Crystal; Theory; Remark; Dens. [g/cm^3]
amorphous B49Ca29Si13Zr9 oxide; ML-r2SCAN+rVV10; a learned potential made the glass; 2.8
amorphous Ta37La31Zr22Te10 oxide; ML-r2SCAN+rVV10; a learned potential made the glass; 6.7